Estimated by a model fitted to DFT

zircon-type hafnium orthosilicate, pair made of a vacancy on the Hf sublattice and a C atom occupying an O lattice site by surrogate HSE06 (remark: shallow levels aren't counted) → (+4/+2) thermodynamic transition level above the valence band edge 1.48 eV
zincblende Si0.5Ge0.5, pair made of an interstitial Li atom and a Sr atom occupying a Si lattice site, an ordered alloy by estimated HSE06 (remark: shallow levels aren't counted) → (0/−1) thermodynamic transition level above the valence band edge 0.44 eV
tungstenite (tungsten disulphide) (P6_3/mmc), pair made of a vacancy on the S sublattice and an Al atom occupying a W lattice site by ML-HSE06 (remark: shallow levels aren't counted) → (−2/−3) thermodynamic transition level above the valence band edge 1.09 eV
rutile TiO2 (P42/mnm), Be on Ti's site next to O on Ti's site by ML-HSE06 (remark: shallow levels aren't counted) → (−3/−4) thermodynamic transition level above the valence band edge 2.82 eV
3C-silicon carbide, pair made of an interstitial Co atom and a vacancy on the C sublattice by estimated HSE06 (remark: shallow levels aren't counted) → (+2/+1) thermodynamic transition level above the valence band edge 1.24 eV
periclase (magnesia), pair made of an interstitial Ni atom and a Zn atom occupying a Mg lattice site by surrogate HSE06 (remark: shallow levels aren't counted) → (−1/−2) thermodynamic transition level above the valence band edge 6.53 eV
rhombohedral LaAlO3 (R-3c), vacancy of La next to a vacancy of La by estimated HSE06 (remark: shallow levels aren't counted) → (−3/−4) thermodynamic transition level above the valence band edge 1.13 eV
monoclinic hafnia, pair made of an interstitial Cu atom and a F atom occupying an O lattice site by ML-HSE06 (remark: shallow levels aren't counted) → (+2/0) thermodynamic transition level above the valence band edge 4.49 eV
sinoite (disilicon dinitride oxide), pair made of a vacancy on the O sublattice and a Cd atom occupying a Si lattice site by ML-HSE06 (remark: shallow levels aren't counted) → (−1/−2) thermodynamic transition level above the valence band edge 3.41 eV
α-quartz silicon dioxide, pair made of a Hf atom occupying a Si lattice site and a Cu atom occupying a Si lattice site by ML-predicted HSE06 (remark: shallow levels aren't counted) → (−2/−3) thermodynamic transition level above the valence band edge 5.04 eV
rutile germania (P4_2/mnm), pair made of an interstitial Co atom and a F atom occupying an O lattice site by ML-predicted HSE06 (remark: shallow levels aren't counted) → (+4/+3) thermodynamic transition level above the valence band edge 0.13 eV
zircon-type ZrSiO4, pair made of an interstitial C atom and a La atom occupying a Si lattice site by estimated HSE06 (remark: shallow levels aren't counted) → (+1/0) thermodynamic transition level above the valence band edge 3.25 eV